| Compound | Theory | Remark | Result |
|---|---|---|---|
| P4<sub>2</sub>/m palladium sulfide (101)/Pnma barium carbonate (101) heterojunction | ML-r²SCAN+rVV10 with HSE06 band edges | - | valence band offset E<sub>v</sub>(PdS) − E<sub>v</sub>(BaCO<sub>3</sub>) 1.4 eV |
| Cmc2<sub>1</sub> strontium pyroniobate (010)/P4<sub>2</sub>/mnm tin dioxide (101) heterojunction | ML-r²SCAN+rVV10 with HSE06 band edges | - | valence band offset E<sub>v</sub>(Sr<sub>2</sub>Nb<sub>2</sub>O<sub>7</sub>) − E<sub>v</sub>(SnO<sub>2</sub>) 0.1 eV |
| R-3m TlErS<sub>2</sub> (0001)/Fd-3m silicon (111) heterojunction | ML-r²SCAN+rVV10 with HSE06 band edges | 4f levels left out | valence band offset E<sub>v</sub>(TlErS<sub>2</sub>) − E<sub>v</sub>(Si) 0.2 eV |
| F-43m beryllium sulfide (111)A/P4<sub>2</sub>/mnm titanium dioxide (100) heterojunction | ML-r²SCAN+rVV10 with HSE06 band edges | - | valence band offset E<sub>v</sub>(BeS) − E<sub>v</sub>(TiO<sub>2</sub>) 1.7 eV |
| P4mm lead titanate (100)/P4/nmm bismuth oxyfluoride (001) heterojunction | ML-r²SCAN+rVV10 with HSE06 band edges | - | valence band offset E<sub>v</sub>(PbTiO<sub>3</sub>) − E<sub>v</sub>(BiOF) 1.9 eV |
| P6222 CrSi2(10-10) on Fm-3m MnO(100) | ML-r²SCAN+rVV10 with HSE06 band edges | - | valence band offset E<sub>v</sub>(CrSi<sub>2</sub>) − E<sub>v</sub>(MnO) 1.6 eV |
| P-1 calcium pyrovanadate (001)/P6<sub>3</sub>/mmc yttrium fluorosulfide (10-10) heterojunction, coincidence cell 3 | ML-r²SCAN+rVV10 with HSE06 band edges | - | valence band offset E<sub>v</sub>(Ca<sub>2</sub>V<sub>2</sub>O<sub>7</sub>) − E<sub>v</sub>(YSF) -1.9 eV |
| Pmn2<sub>1</sub> Te<sub>2</sub>SO<sub>7</sub> (010)/F-43m copper(I) bromide (110) heterojunction | ML-r²SCAN+rVV10 with HSE06 band edges | - | valence band offset E<sub>v</sub>(Te<sub>2</sub>SO<sub>7</sub>) − E<sub>v</sub>(CuBr) -3.7 eV |
| Pnma yttrium fluoride (101)/Fd-3m silicon (110) heterojunction, coincidence cell 3 | ML-r²SCAN+rVV10 with HSE06 band edges | - | valence band offset E<sub>v</sub>(YF<sub>3</sub>) − E<sub>v</sub>(Si) -6.7 eV |
| P42/nmc HgI2(001) on P4/nmm Ba2OTe(001) | ML-r²SCAN+rVV10 with HSE06 band edges | - | valence band offset E<sub>v</sub>(HgI<sub>2</sub>) − E<sub>v</sub>(Ba<sub>2</sub>OTe) -1.3 eV |
| I4/mmm tin(IV) fluoride (001)/Fm-3m barium telluride (100) heterojunction | ML-r²SCAN+rVV10 with HSE06 band edges | - | valence band offset E<sub>v</sub>(SnF<sub>4</sub>) − E<sub>v</sub>(BaTe) -5.5 eV |
| Fm-3m barium fluoride (111)/Fd-3m carbon (100) heterojunction | ML-r²SCAN+rVV10 with HSE06 band edges | - | valence band offset E<sub>v</sub>(BaF<sub>2</sub>) − E<sub>v</sub>(C) -3.2 eV |
| I4mm PZT 50/50 (100) [perovskite (110)]/P-3m1 MgO<sub>2</sub>H<sub>2</sub> (0001) heterojunction | ML-r²SCAN+rVV10 with HSE06 band edges | - | valence band offset E<sub>v</sub>(Pb<sub>2</sub>ZrTiO<sub>6</sub>) − E<sub>v</sub>(MgO<sub>2</sub>H<sub>2</sub>) 1.0 eV |
| Ia-3 La2O3(110) on P-4m2 AlInP2(100) [zincblende (110)] | ML-r²SCAN+rVV10 with HSE06 band edges | - | valence band offset E<sub>v</sub>(La<sub>2</sub>O<sub>3</sub>) − E<sub>v</sub>(AlInP<sub>2</sub>) -2.4 eV |
| P2<sub>1</sub>/m zirconium triselenide (001)/R-3m GST124 (0001) heterojunction | ML-r²SCAN+rVV10 with HSE06 band edges | - | valence band offset E<sub>v</sub>(ZrSe<sub>3</sub>) − E<sub>v</sub>(GeSb<sub>2</sub>Te<sub>4</sub>) -0.9 eV |
| Fm-3m sodium bromide (100)/Amm2 barium titanate (010) heterojunction | ML-r²SCAN+rVV10 with HSE06 band edges | - | valence band offset E<sub>v</sub>(NaBr) − E<sub>v</sub>(BaTiO<sub>3</sub>) 0.2 eV |
| R-3m RbTmS2(10-14) on Fm-3m YN(100) | ML-r²SCAN+rVV10 with HSE06 band edges | 4f levels left out | valence band offset E<sub>v</sub>(RbTmS<sub>2</sub>) − E<sub>v</sub>(YN) -1.0 eV |
| R-3 MgPdF<sub>6</sub> (01-12)/P-3m1 Mg<sub>3</sub>Nb<sub>6</sub>O<sub>11</sub> (11-20) heterojunction | ML-r²SCAN+rVV10 with HSE06 band edges | - | valence band offset E<sub>v</sub>(MgPdF<sub>6</sub>) − E<sub>v</sub>(Mg<sub>3</sub>Nb<sub>6</sub>O<sub>11</sub>) -3.2 eV |
| C2/m Gd<sub>3</sub>BiO<sub>3</sub> (100)/P4/nmm tungsten trioxide (001) heterojunction | ML-r²SCAN+rVV10 with HSE06 band edges | 4f levels left out | valence band offset E<sub>v</sub>(Gd<sub>3</sub>BiO<sub>3</sub>) − E<sub>v</sub>(WO<sub>3</sub>) 2.8 eV |
| Fm-3m strontium chloride (111)/I4/mmm bismuth oxyselenide (103) heterojunction | ML-r²SCAN+rVV10 with HSE06 band edges | - | valence band offset E<sub>v</sub>(SrCl<sub>2</sub>) − E<sub>v</sub>(Bi<sub>2</sub>O<sub>2</sub>Se) -2.2 eV |
| Fm-3m Xe(100) on Fm-3m Li2S(110) | ML-r²SCAN+rVV10 with HSE06 band edges | - | valence band offset E<sub>v</sub>(Xe) − E<sub>v</sub>(Li<sub>2</sub>S) -2.5 eV |
| rhombohedral RbLaS2(10-14)/cubic GaP(110) heterointerface | ML-r²SCAN+rVV10 with HSE06 band edges | - | valence band offset E<sub>v</sub>(RbLaS<sub>2</sub>) − E<sub>v</sub>(GaP) -1.0 eV |
| F-43m GaSb(110) on P-421m BaSe3(101), fit 2 | ML-r²SCAN+rVV10 with HSE06 band edges | - | valence band offset E<sub>v</sub>(GaSb) − E<sub>v</sub>(BaSe<sub>3</sub>) 1.2 eV |
| C2/m In2Si2O7(110) on P-3m1 Ge2Sb2Te5(0001) | ML-r²SCAN+rVV10 with HSE06 band edges | - | valence band offset E<sub>v</sub>(In<sub>2</sub>Si<sub>2</sub>O<sub>7</sub>) − E<sub>v</sub>(Ge<sub>2</sub>Sb<sub>2</sub>Te<sub>5</sub>) -3.4 eV |
| P2<sub>1</sub> ditellurium pentoxide (001)/Pmmm potassium aurate (011) heterojunction | ML-r²SCAN+rVV10 with HSE06 band edges | - | valence band offset E<sub>v</sub>(Te<sub>2</sub>O<sub>5</sub>) − E<sub>v</sub>(KAuO<sub>2</sub>) -1.4 eV |
| Fddd RuAl2(001) on P4mm BaTiO3(210) | ML-r²SCAN+rVV10 with HSE06 band edges | - | valence band offset E<sub>v</sub>(RuAl<sub>2</sub>) − E<sub>v</sub>(BaTiO<sub>3</sub>) 3.3 eV |
| P4/mbm potassium tetrafluoroaluminate (001)/Ibam silicon diselenide (010) heterojunction | ML-r²SCAN+rVV10 with HSE06 band edges | - | valence band offset E<sub>v</sub>(KAlF<sub>4</sub>) − E<sub>v</sub>(SiSe<sub>2</sub>) -1.8 eV |
| Fm-3m sodium fluoride (100)/P-3m1 Ge<sub>2</sub>As<sub>2</sub>Te<sub>5</sub> (0001) heterojunction | ML-r²SCAN+rVV10 with HSE06 band edges | - | valence band offset E<sub>v</sub>(NaF) − E<sub>v</sub>(Ge<sub>2</sub>As<sub>2</sub>Te<sub>5</sub>) -3.8 eV |
| P-4m2 CdZnTe<sub>2</sub> (100) [zincblende (110)]/I4/mcm strontium disulfide (112) heterojunction | ML-r²SCAN+rVV10 with HSE06 band edges | - | valence band offset E<sub>v</sub>(CdZnTe<sub>2</sub>) − E<sub>v</sub>(SrS<sub>2</sub>) 0.2 eV |
| Pnma tin selenide (100)/Fm-3m lead telluride (110) heterojunction | ML-r²SCAN+rVV10 with HSE06 band edges | - | valence band offset E<sub>v</sub>(SnSe) − E<sub>v</sub>(PbTe) 0.1 eV |
| F-43m indium arsenide (100)/R-3m barium hexafluorogermanate (11-20) heterojunction | ML-r²SCAN+rVV10 with HSE06 band edges | - | valence band offset E<sub>v</sub>(InAs) − E<sub>v</sub>(BaGeF<sub>6</sub>) 6.3 eV |
| I4<sub>1</sub>/a silver pertechnetate (001)/Pmn2<sub>1</sub> Te<sub>2</sub>SO<sub>7</sub> (010) heterojunction | ML-r²SCAN+rVV10 with HSE06 band edges | - | valence band offset E<sub>v</sub>(AgTcO<sub>4</sub>) − E<sub>v</sub>(Te<sub>2</sub>SO<sub>7</sub>) 2.0 eV |